These calculated values have been blurred a little, so none is exact

Task: estimate the approximate HSE06 result for Ta_i in the 0 charge state in GaP [F-43m] (zinc-blende, unpaired electrons: 1) (remark: The search reached its limit of time before it had tried every likely hop, so a lower path is likelier than usual; If the spin changes on the way, to 3 unpaired electrons, the barrier in r2SCAN could be as low as 1.66 eV; If the spin changes on the way, to 3 unpaired electrons, the barrier in HSE06 could be as low as 1.70 eV).
Answer: kinetic barrier to long-range diffusion (in all three dimensions) 1.4 eV

Q: What does approximate r2SCAN give for Ti(Ta) diffusing via V(Ta) in rock-salt TaC (remark: The lowest form has the vacancy as far from the guest as the definition allows, so they may repel, and be kept together only by the definition)?
A: The long-range migration barrier (in all three dimensions) is 5.24 eV.

Task: estimate the approximate HSE06 result for vacancy-mediated N diffusion in Al2O3 [C2/m] (θ-phase, on O's site, paired with a vacancy of O, charge -1) (remark: At the highest saddle the closed shell isn't the lowest electronic state).
Answer: activation energy for migration (along [0 1 0]) 4.53 eV

Task: estimate the approximate r2SCAN result for Li atom at an interstitial site, q = +1 in ZnTe [F-43m] (zinc-blende).
Answer: kinetic barrier to long-range diffusion (in all three dimensions) 0.45 eV

Q: What does approximate r2SCAN give for Au_int^-1 in β-Si3N4?
A: The diffusion barrier (along [0 0 1]) is 0.24 eV.

Task: estimate the approximate r2SCAN result for interstitially diffusing P with charge -1 in AlAs [F-43m] (zinc-blende).
Answer: migration energy (in all three dimensions) 1.03 eV

Task: estimate the approximate HSE06 result for migration of interstitial Ca in HfO2 [P21/c] (monoclinic, charge +2).
Answer: rate-limiting migration barrier (within the (-1 0 2) plane) 2.36 eV

Q: What does approximate r2SCAN give for Cr_int [+2] in Si2N2O (orthorhombic, unpaired electrons: 4)?
A: The rate-limiting migration barrier (along [0 0 1]) is 0.41 eV.

Task: estimate the approximate r2SCAN result for interstitial Cl in the +1 charge state in GeO2 (α-quartz).
Answer: migration barrier (along [0 0 1]) 1.27 eV

Task: estimate the approximate HSE06 result for Mg atom at an interstitial site, q = +2 in wurtzite AlN.
Answer: hopping barrier for long-range diffusion (within the (0 0 1) plane) 1.94 eV

Q: What does approximate r2SCAN give for interstitial He diffusion in SiO2 [P3221] (α-quartz, charge 0)?
A: The migration barrier (along [0 0 1]) is 0.38 eV.

Task: estimate the approximate HSE06 result for diffusing Mn interstitials carrying total charge +1 in GaSb (zinc-blende, unpaired electrons: 4).
Answer: migration barrier (in all three dimensions) 0.68 eV

Q: What does approximate HSE06 give for Pt on interstitial sites in charge state 0 in zinc-blende InP?
A: The hopping barrier for long-range diffusion (in all three dimensions) is 1.3 eV.

Task: estimate the approximate r2SCAN result for Co substituting Ti and migrating via a Ti vacancy in TiSi2 [Fddd] (C54) (remark: The search reached its limit of time before it had tried every likely hop, so a lower path is likelier than usual).
Answer: migration enthalpy (along [1 -1 0]) 3.89 eV

Task: estimate the approximate r2SCAN result for migration of interstitial Li in CdTe [F-43m] (zinc-blende, charge +1).
Answer: hopping barrier for long-range diffusion (in all three dimensions) 0.45 eV

Task: estimate the approximate r2SCAN result for the +4 state of interstitial Hf atoms in TiO2 (rutile) (remark: In r2SCAN a form with the displaced host atom further from the guest, or the host further rearranged, lies up to 0.6 eV below the lowest compact form).
Answer: migration enthalpy (along [0 0 1]) 1.27 eV

Task: estimate the approximate r2SCAN result for the S_Si–V_Si complex, q = +1 in SiC (4H, unpaired electrons: 1).
Answer: activation energy for migration (within the (0 0 1) plane) 6.09 eV

Task: estimate the approximate r2SCAN result for Pt_Co–V_Co pair in Co [P63/mmc] (hcp).
Answer: energy barrier for diffusion (excluding formation) (in all three dimensions) 1.11 eV

Task: estimate the approximate r2SCAN result for Br atom at an interstitial site [-1] in Y3Al5O12 [Ia-3d] (garnet) (remark: In r2SCAN a form with the displaced host atom further from the guest, or the host further rearranged, lies up to 0.9 eV below the lowest compact form).
Answer: rate-limiting migration barrier (in all three dimensions) 1.41 eV

Task: estimate the approximate r2SCAN result for interstitial In, q = +3 in BN (zinc-blende) (remark: In r2SCAN a form with the displaced host atom further from the guest, or the host further rearranged, lies up to 0.3 eV below the lowest compact form).
Answer: rate-limiting migration barrier (in all three dimensions) 5.08 eV

Q: What does approximate r2SCAN give for Ta interstitial carrying total charge +2 in orthorhombic YF3 (unpaired electrons: 1)?
A: The hopping barrier for long-range diffusion (along [0 1 0]) is 1.89 eV.

Q: What does approximate HSE06 give for Ge interstitial in charge state +4 in hafnon, HfSiO4 (remark: r2SCAN's barrier changed by +0.46 eV from the smaller supercell to the larger, so it may not be converged in the cell's size)?
A: The hopping barrier for long-range diffusion (along [0 0 1]) is 1.15 eV.

Task: estimate the approximate r2SCAN result for Ti-site Zr with an adjacent Ti vacancy in TiC (rock-salt) (remark: The C atoms round a vacancy of Ti can bond to each other in many ways, of which a search meets only some).
Answer: hopping barrier for long-range diffusion (in all three dimensions) 5.71 eV

Task: estimate the approximate r2SCAN result for Cu in interstitial configuration with charge +1 in Ge (diamond-cubic) (remark: The lowest form's or the saddle's largest moves, in the smaller cell and then in HSE06, add up to over 0.8 Å, so HSE06's value is less sure).
Answer: migration barrier (in all three dimensions) 0.12 eV